To the reader: each result here is what a machine-learned model estimates the named functional would give, not a calculation or measurement. Some random noise has been added.

Turning to W(110) on tungsten carbide-structured TaN(10-10) with 1.1e15 Cr atoms per square centimetre trapped beneath the film (remark: not checked against measurements), the estimated DFT (r2SCAN) work of separation (relaxed, with the impurity staying on whichever surface gives the lower energy) amounts to about 2.9 J m-2.
The entry for the As-on-Si substitution in the interfacial region of WSi2/Si(100) (remark: an idealized interface) records the estimated DFT (r2SCAN) segregation energy per atom (most stable interface position minus a position inside the semiconductor) as -1.09 eV.
The estimated hybrid DFT (HSE06) data give the complex binding energy for neutral pair from neutral constituents (isolated defects minus complex) for the Cr_{Ge}–Au_{Ge} center in zincblende Si0.5Ge0.5 (chemically ordered alloy) as 0.5 eV.
According to estimated r2SCAN+rVV10, the relaxed separation work (lower of the values for leaving the impurity on the film or on the substrate) for an overlayer of Pd(111) on BeO(10-10) with Al at a dose of 8.5e14 cm^-2 at the buried interface (remark: this method failed a lab check: a work of adhesion's change between two substrates) equals 0.8 J m-2.
Within estimated hybrid DFT (HSE06), the binding energy (positive if they attract) (between neutral defects) for P on As's site next to Si on B's site in cubic BAs (F-43m) comes to about 1.2 eV.
Property: binding energy (positive if they attract) (between neutral defects); system: the Cu$_{Si}$–Al$_{i}$ pair in zinc-blende Si$_{0.5}$Ge$_{0.5}$ (ordered alloy); estimated hybrid DFT (HSE06) value: 2.8 eV.
